We used a machine-learned model to estimate what the named method would give for every value below; these are not calculations or measurements. Some random noise has been added.

For S substituting for Si at the junction of ZrVSi and SiGe(001) (remark: an idealized interface), the ML-estimated r2SCAN segregation energy per atom (most stable interface position minus a position inside the semiconductor) is about -3.52 eV.
Turning to an extra Zr atom between lattice sites located at the Si(001)/amorphous Y0.8Al0.2O1.5 boundary (remark: an idealized interface; a learned potential made the glass), the ML-estimated r2SCAN interface segregation energy (referenced to the dopant inside the semiconductor, negative if the best interface site attracts it) amounts to -3.1 eV.
Next is one Bi atom in place of a host Ge atom placed at the TaSi2-on-Ge(110) interface (remark: an idealized interface), where ML-estimated r2SCAN puts the interface segregation energy (referenced to the dopant inside the semiconductor, negative if the best interface site attracts it) at -1.1 eV.
We report the ML-estimated r2SCAN interfacial segregation energy for a substitutional Mg atom at the amorphous Zr0.9Al0.1O1.95/Si(001) interface (remark: an idealized interface; a learned potential made the glass) as about -1.26 eV.
Modelling Sb on the Si sublattice at the plane of contact between ReSi (relaxed from COD 4124670) and Si(111) (remark: an idealized interface) with ML-estimated r2SCAN, one finds that the best-site segregation energy (interface minus semiconductor interior) is -0.58 eV.
Based on ML-estimated r2SCAN, the best-site segregation energy (interface minus semiconductor interior) for CoSi (FeSi type) on Ge(111) with the Ga-on-Ge substitution at the interface (remark: an idealized interface) is estimated at about -0.7 eV.
Within the ML-estimated r2SCAN approximation, the interfacial segregation energy (energy at the preferred interface site, taking the semiconductor interior as zero) for the Pd interstitial at the interface between Mo3Ge (A15) and Si(001) (remark: an idealized interface) takes the value -1.8 eV.
For the dopant segregation energy (best interface site relative to the semiconductor interior, negative if the interface is preferred) of the Zn_i defect at the plane of contact between Ni3Sb (relaxed from COD 1537947) and Si(111) (remark: an idealized interface), ML-estimated r2SCAN yields -2.4 eV.
Modelling a single As atom replacing Si at an interface site in the Mg/SiGe(001) stack (remark: an idealized interface) with ML-estimated r2SCAN, one finds that the bulk-to-interface transfer energy (dopant energy at the best interface site minus that in the semiconductor) is -3.38 eV.
When an interface between VRh (relaxed from COD 1523175) and Ge(001) containing an interstitial Hf atom (remark: an idealized interface) is treated with ML-estimated r2SCAN, the interface segregation energy (lowest-energy interface site minus semiconductor bulk site) is -3.4 eV.
The short answer is that the ML-estimated r2SCAN interface segregation energy (referenced to the dopant inside the semiconductor, negative if the best interface site attracts it) for Bi on the Ge sublattice at the boundary between Ge(111) and a film of Ca5Si3 (remark: an idealized interface) is about -1.19 eV.
